Estimates, from a fitted model

Columns: ML-estimated formation energy [eV/atom]; ML-estimated thermal conductivity κ [W/m·K]; ML-estimated Debye temperature θ_D [kelvin]
Zn7In2Se6F8, -1.68, 1.56, 237
CoI3, -0.26, 1.08, 122
AsO3, -1.16, 12.9, 422
CaBa2Mo7O24, -2.31, 1.69, 306
SrSn3 (Pm-3m, #221), -0.49, 17.1, 194
CdCl3, -1.14, 1.32, 172
Co2Ru, 0.06, 56, 492
RbFe6O10, -1.77, 5.5, 503
PrP4, -0.78, 3.17, 337
LaF2, -3.91, 13.8, 312
CsAgS, -0.83, 0.61, 131
YbH3, -0.51, 5.2, 347
Ga10Co11, -0.33, 41.3, 434
Ti5Mo4Pt, -0.33, 24.5, 339
Cs3Eu3Y2I18, -1.62, 0.56, 95.9
Br2Eu, -2.38, 1.02, 162